Approximate values from a learned model for real and hypothetical materials (not simulated directly):

compound	space group	method	m* of holes parallel to the (001) plane [m₀]
GaAgSeO$_4$	P31c	ML-r²SCAN	6.4
TlCr(CO$_3$)$_2$	R$\bar{3}$	ML-r²SCAN	3.9
PrYGeCl2	P3m1	ML-r2SCAN+rVV10	0.85
SrGa2PtO6	R3	ML-r²SCAN	3.9
KLiGeCl$_6$	P312	ML-r2SCAN+rVV10	9.3
Ca$_2$SI$_2$	P$\bar{3}$m1	ML-r2SCAN+rVV10	1.33
Cs$_3$TbSb$_2$O$_6$	P$\bar{3}$m1	ML-r²SCAN	1.30
Sr$_2$TeSe	R$\bar{3}$m	ML-r2SCAN+rVV10	0.58
calcium magnesium manganese phosphide CaMgMnP$_2$	P3m1	ML-r²SCAN	0.97
Rb$_2$CaI$_2$F$_2$	I4/mmm	ML-r2SCAN+rVV10	1.87
Ca2OBrF	P3m1	ML-r2SCAN+rVV10	3.9
Rb$_4$KLiGa$_2$F$_{12}$	R$\bar{3}$m	ML-r²SCAN	18.4
Cs$_2$(HF$_2$)F$_2$	P4/mmm	ML-r²SCAN	14.7
H$_3$C$_3$S$_2$	P$\bar{4}$m2	ML-r2SCAN+rVV10	4.8
NaYCdCl6	P-31c	ML-r2SCAN+rVV10	8.5
Tl$_2$Ba(SeO$_4$)$_2$	R$\bar{3}$m	ML-r²SCAN	3.00